Machine-learning estimates, not calculations

Compound & Space group & Case & Functional & Remark & Result \\
\hline
α-Al2O3 & - & F substituting for O paired with an extra, interstitial Cu atom & estimated HSE06 & - & binding energy (positive if they attract) (Fermi level at the valence band's top) -1.16 eV \\
monoclinic ZrO2 & P21/c & In_Zr-La_Zr complex & ML-HSE06 & - & binding energy (positive if they attract) (In_Zr(+1) + La_Zr(0) → In_Zr–La_Zr(+1)) 1.27 eV \\
wurtzite GaN & - & pair made of interstitial vanadium and Ca incorporated on the Ga sublattice & estimated DFT-HSE06 & - & binding energy for Ca(Ga) (q = -1) + vanadium(i) (q = +3) -> (Ca(Ga)–vanadium(i)) (q = +2) (> 0 is attractive) 1.97 eV \\
anatase TiO2 & I41/amd & vacancy on the Ti sublattice and Sn substituting for Ti on neighbouring sites & ML-HSE06 & shallow levels aren't counted & position of the +1/0 level above the VBM 0.86 eV \\
zinc-blende SiGe & F-43m & S substituting for Si adjacent to substitutional Ga on the Si site, an ordered alloy & ML-HSE06 & - & binding energy of the +1 complex 0.63 eV \\
c-Si & - & interstitial Cr directly beside interstitial Na & ML-predicted HSE06 & shallow levels aren't counted & transition level above valence band (+2/+1) 0.66 eV \\
crystalline InGaZnO4, with Ga and Zn ordered in rows & - & O on Zn's site next to Si on Ga's site & ML-estimated HSE06 & - & neutral binding energy 0.89 eV \\
alpha-quartz SiO2 & P3221 & interstitial sodium beside the oxygen vacancy & ML-HSE06 & - & neutral binding energy 1.35 eV \\
wurtzite AlN & - & first-neighbour pair formed by the K-on-Al substitution and S substituting for N & surrogate HSE06 & shallow levels aren't counted & +2/+1 thermodynamic level below the CBM 5.35 eV \\
TiSi2 & - & Pd_Si with a neighbouring V_Si, C54 & ML-estimated r2SCAN & - & migration barrier 1.2 eV \\
2H-MoS2 & P63/mmc & nearest-neighbor pair of an extra, interstitial Cl atom and substitutional Na on the Mo sublattice & ML-HSE06 & - & energy gain upon Na_Mo(-2) + Cl_i(0) → Na_Mo–Cl_i(-2) 1.88 eV \\
bixbyite In2O3 & Ia-3 & Ca_In-W_In pair & estimated HSE06 & - & pair binding energy at total charge +2 1.35 eV \\
bulk hexagonal BN & - & Pd in interstitial configuration, q = +2 & surrogate r2SCAN & - & migration enthalpy 0.43 eV \\
monoclinic HfO2 & P21/c & Fe_Hf-H_i pair & ML-predicted HSE06 & shallow levels aren't counted & E_C − ε(+1/0) 4.83 eV \\
2H-WSe2 & P63/mmc & nearest-neighbor pair of a Li interstitial and an extra, interstitial Li atom & ML-predicted HSE06 & - & binding energy in the neutral charge state -0.34 eV \\
diamond-cubic Ge & Fd-3m & complex of C on the Ge site and an extra, interstitial N atom & ML-predicted HSE06 & shallow levels aren't counted & transition level below conduction band (+1/0) 0.52 eV \\
fluorite-type CoSi2 & - & substitutional As on the Co sublattice diffusing with a Co vacancy & ML-estimated r2SCAN & - & long-range migration barrier 2.84 eV \\
4H-SiC & - & C on the Si site next to Ga in place of one C atom & ML-estimated HSE06 & - & binding energy evaluated at mid-gap 1.47 eV \\
B3 AlAs & - & interstitial cobalt beside carbon on the arsenic site & ML-HSE06 & - & binding energy (positive if they attract) (between neutral defects) 2.59 eV \\
ZnSe & - & As interstitial with charge 0, zinc-blende & estimated HSE06 & - & migration enthalpy 0.57 eV \\
cubic Y2O3 & Ia-3 & Sn_Y-Te_O pair & ML-HSE06 & - & complex binding energy, Sn_Y(+1) + Te_O(+2) → Sn_Y–Te_O(+3) 0.38 eV \\
orthorhombic NiSi & - & Cd_Ni–V_Ni complex & surrogate r2SCAN & - & migration enthalpy 2.48 eV \\
Hf0.5Zr0.5O2 in hafnia's polar orthorhombic form, with Hf and Zr in alternate (001) planes & - & nearest-neighbor pair of Ga replacing a Hf atom and Ca at a Hf site & ML-HSE06 & shallow levels aren't counted & +1/0 ionization level above the VBM 0.72 eV \\
wurtzite BeO & - & F on O's site next to N on O's site & ML-HSE06 & shallow levels aren't counted & +1/0 thermodynamic level (from VBM) 1.97 eV \\
β-Si3N4 & P63/m & P on N's site next to interstitial O & estimated HSE06 & shallow levels aren't counted & +2/+1 level, VBM-referenced 1.02 eV \\
wurtzite ZnO & - & O vacancy adjacent to an extra Li atom between lattice sites & estimated HSE06 & - & energy released by the reaction v_O(0) + Li_i(+1) → v_O–Li_i(+1) 0.1 eV \\
rutile GeO2 & P42/mnm & first-neighbour pair formed by a single Ga atom replacing Ge and a single Ga atom replacing Ge & ML-predicted HSE06 & shallow levels aren't counted & -1/-2 thermodynamic level below the CBM 2.84 eV \\
zircon-type HfSiO4 & - & Be on Hf's site next to Be on Si's site & ML-HSE06 & - & neutral binding energy 1.88 eV \\
zinc-blende InP & - & Be on In's site next to C on P's site & estimated HSE06 & shallow levels aren't counted & ε(+1/-1) above the valence band maximum 0.26 eV \\
In0.5Ga0.5As, with In and Ga in alternate (001) planes (the real alloy is mostly random) & - & Ca occupying one Ga site directly beside the Ni_i defect & ML-predicted HSE06 & - & complex binding energy with E_F at the conduction band's bottom 0.22 eV \\
diamond & - & Be on C's site next to Sb on C's site & ML-predicted HSE06 & - & binding energy for Be_C(-1) + Sb_C(+1) → Be_C–Sb_C(0) 2.85 eV \\
fluorite CaF2 & - & beryllium in place of one calcium atom paired with substitutional silicon on the fluorine sublattice & estimated HSE06 & - & binding energy (positive if they attract) (Fermi level at the conduction band's bottom) 0.72 eV \\